Machine-learning estimates, not calculations

Compound & Theory & Remark & Work of separation [J/m²] \\
\hline
hexagonal Nb$_2$GaC(0001)/MAX-phase Ti$_2$AlN(0001) stack & surrogate r2SCAN+rVV10 & - & 5.96 \\
hexagonal ZrNi$_3$(0001)/orthorhombic BaI$_2$(001) stack & surrogate r2SCAN+rVV10 & this method failed a lab check: work of separation & 0.91 \\
P4/mmm Sr2Nb5O9(001) on Ibam SiSe2(110) & surrogate r2SCAN+rVV10 & this method failed a lab check: work of separation & 0.75 \\
Ca(111) in contact with Ti$_2$N(111) & surrogate r2SCAN+rVV10 & this method has passed no lab check, and failed one on pairs that react & 1.66 \\